| Formula | Space group | System | Functional | Remark | Result |
|---|---|---|---|---|---|
| Ti<sub>2</sub>GeC(10-10) slab | P6<sub>3</sub>/mmc | - | ML-RPBE | - | adsorption energy of atomic hydrogen at the GGA-RPBE level 0.23 eV |
| Si<sub>0.59375</sub>Ge<sub>0.40625</sub>–Zn<sub>0.75</sub>Mg<sub>0.25</sub>S<sub>0.25</sub>Se<sub>0.75</sub> heterointerface grown on Zn<sub>0.125</sub>Cd<sub>0.875</sub>Se(001) | - | - | ML-HSE06 with spin–orbit coupling | this method failed a lab check | valence band offset ΔE<sub>v</sub> (positive if lower in Zn<sub>0.75</sub>Mg<sub>0.25</sub>S<sub>0.25</sub>Se<sub>0.75</sub>) 1.28 eV |
| HgCd<sub>2</sub>S<sub>3</sub> | Cmc2<sub>1</sub> | S self-interstitial (S<sub>i</sub>) | ML-HSE06 | further charges may be stable | (1+/0) charge transition level above the VBM 0.60 eV |
| ordered ZnI<sub>2.5</sub>Cl<sub>0.5</sub> | C2/c | - | ML-r2SCAN | - | hole effective mass m<sub>h</sub>* 2.05 m_0 |
| calcium metaphosphate | P-31m | temperature: 300 | ML-r2SCAN | - | average LTC at 300 K excluding isotope scattering, from r2SCAN Boltzmann transport calculations 19.9 W/m-K |
| LuIr<sub>2</sub>Si | I4<sub>1</sub>/amd | - | ML-r2SCAN | - | electron-phonon resistivity at 300 K 69 uOhm cm |
| La(111) on top of Hf-terminated orthorhombic perovskite-type SrHfO<sub>3</sub>(010) | - | - | ML-r2SCAN+rVV10 | this method failed a lab check | work of separation (WoS) 1.77 J m-2 |
| Ho2Ti2Ge5B4Pt9W8 | I4/mcm | (213) surface | ML-r2SCAN | - | surface energy 2.14 J m-2 |